Surrogate-model predictions

With ML-r2SCAN, we obtain for Co atom at an interstitial site in charge state +1 in GeO2 (α-quartz) a hopping barrier for long-range diffusion of 0.35 eV. Calculations on the Mg_La-V_La pair in hexagonal La2O3 with ML-estimated HSE06 yield a binding energy of the -2 complex of 0.44 eV. With ML-HSE06, we obtain for the 1NN complex of Sn on the Al sublattice with an extra Ni atom between lattice sites in wurtzite AlN (P63mc) a binding energy for E_F pinned at mid-gap of 0.28 eV. With ML-estimated r2SCAN, we obtain for diffusing Hf interstitials in the +4 charge state in ZrO2 (tetragonal) a migration barrier of 2.76 eV. Calculations on Ga on the C sublattice directly beside Sc substituting for Si in 4H-SiC with ML-estimated HSE06 (remark: shallow levels aren't counted) yield a E_C − ε(+3/+2) of 3.04 eV. With estimated HSE06, we obtain for the Cu_Hf-N_i complex in monoclinic HfO2 (P21/c) (remark: shallow levels aren't counted) a ε(0/-1) − E_V of 2.49 eV. With surrogate HSE06, we obtain for substitutional Ni on the C sublattice diffusing with a C vacancy in charge state 0 in C (diamond-cubic) a migration barrier of 7.32 eV. Calculations on the O_Ge-V_Ge pair in charge state -1 in Ge (diamond-cubic) with surrogate r2SCAN yield a migration enthalpy of 1.17 eV.